# Learned estimates of DFT results for real and hypothetical materials (not first-principles results)

[ML-HSE06 + SOC] In₀.₀₆₂₅Al₀.₆₂₅Ga₀.₃₁₂₅As–InAlAs (In content 6.25%) heterointerface, coherently strained to (001)-oriented InSb (remark: this method failed a lab check): Ev(In₀.₀₆₂₅Al₀.₆₂₅Ga₀.₃₁₂₅As) - Ev(In₀.₀₆₂₅Al₀.₉₃₇₅As) = 0.15 eV